Rough figures, taken from calculations and perturbed at random

disilicon dinitride oxide (Cmc21), migration of the argon interstitial, orthorhombic, q = 0 by approximate r²SCAN -> E_mig along [0 0 1] 1.03 eV
indium(III) phosphide, migration of the molybdenum interstitial, q = +1, unpaired electrons: 5 by approximate r²SCAN (remark: The test that the top is a first-order saddle didn't settle) -> three-dimensional migration energy 0.81 eV
silicon dioxide (P3221), V_O-mediated N_O diffusion, α-quartz, q = +1 by approximate r²SCAN (remark: r2SCAN's barrier changed by -0.33 eV from the smaller supercell to the larger, so it may not be converged in the cell's size; In r2SCAN a form with the empty site further from the guest, or the host further rearranged, lies up to 1.1 eV below the lowest compact form; The r2SCAN search in 72 sites also met a path whose top is at only about 3.4 eV) -> three-dimensional migration energy 4.34 eV
calcium fluoride (Fm-3m), migration of the tungsten interstitial, fluorite-type, q = +2 by approximate HSE06 (remark: 4 of the search's elastic bands or relaxations gave no result, which could hide a lower path; r2SCAN's barrier changed by -0.58 eV from the smaller supercell to the larger, so it may not be converged in the cell's size; The program warned of excitonic_instability at the lowest form or on the highest hop, so an electronic state may not be the lowest; At the highest saddle the closed shell isn't the lowest electronic state) -> three-dimensional migration energy 3.78 eV
HZO (Pc), migration of the tantalum interstitial, ordered ferroelectric, q = +5 by approximate r²SCAN (remark: The r2SCAN search in the smaller supercell gave a path whose top lies 0.3 eV above this path's highest saddle in that same cell; r2SCAN's barrier changed by -0.65 eV from the smaller supercell to the larger, so it may not be converged in the cell's size) -> E_mig along [1 0 -1] 3 eV
germania (P3121), migration of the fluorine interstitial, α-quartz, q = -1 by approximate HSE06 -> E_mig along [0 0 1] 0.29 eV
SiGe (F-43m), Au migration by the interstitial mechanism, ordered zinc-blende, charge +1 by approximate r²SCAN -> three-dimensional migration energy 0.16 eV
Cu2O (Pn-3m), Mo migration by the interstitial mechanism, cuprite, charge +2 by approximate HSE06 (remark: The search reached its limit of time before it had tried every likely hop, so a lower path is likelier than usual) -> three-dimensional migration energy 0.72 eV
cobalt (P63/mmc), V_Co-mediated Ti_Co diffusion, hcp by approximate r²SCAN -> three-dimensional migration energy 0.85 eV
Au (Fm-3m), C migration by the interstitial mechanism, fcc by approximate r²SCAN -> three-dimensional migration energy 0.74 eV
tungsten diselenide (P63/mmc), migration of the beryllium interstitial, bulk 2H, q = +2 by approximate r²SCAN -> migration energy for two-dimensional diffusion in the (0 0 1) plane 0.8 eV
beryllia (P63mc), V_O-mediated Cl_O diffusion, wurtzite, q = +1 by approximate r²SCAN (remark: At the highest saddle the closed shell isn't the lowest electronic state) -> migration energy for two-dimensional diffusion in the (0 0 1) plane 5.18 eV
yttrium aluminum garnet (Ia-3d), V_O-mediated Cl_O diffusion, garnet, q = +3 by approximate r²SCAN -> three-dimensional migration energy 2.69 eV
zinc sulphide (F-43m), migration of the tin interstitial, zinc-blende, q = 0 by approximate r²SCAN (remark: The lowest form's or the saddle's largest moves, in the smaller cell and then in HSE06, add up to over 0.8 Å, so HSE06's value is less sure) -> three-dimensional migration energy 0.02 eV
cubic boron arsenide (F-43m, no. 216), vacancy-assisted diffusion of substitutional Zn on B sites, zinc-blende, -4 charge state by approximate HSE06 (remark: The guest and the vacancy have formal charges of one sign, so they may repel, and be kept together only by the definition; In r2SCAN a form with the empty site further from the guest, or the host further rearranged, lies up to 0.2 eV below the lowest compact form; The r2SCAN search in 216 sites also met a path whose top is at only about 3.1 eV) -> three-dimensional migration energy 4.41 eV
yttrium oxyfluoride (R-3m), V_Y-mediated Ga_Y diffusion, rhombohedral, q = -3 by approximate HSE06 -> migration energy for two-dimensional diffusion in the (0 0 1) plane 3.06 eV
hafnium orthosilicate (I41/amd), V_O-mediated S_O diffusion, zircon-type, q = +2 by approximate HSE06 -> three-dimensional migration energy 3.11 eV
silicon carbide (P63mc), migration of the chlorine interstitial, 4H, q = +1 by approximate HSE06 -> migration energy for two-dimensional diffusion in the (0 0 1) plane 1.99 eV
ruthenium metal, V_Ru-mediated Mn_Ru diffusion by approximate r²SCAN -> three-dimensional migration energy 2.16 eV
Ta (Im-3m), Si migration by the vacancy mechanism, bcc, on Ta's site, paired with a vacancy of Ta by approximate r²SCAN -> three-dimensional migration energy 1.33 eV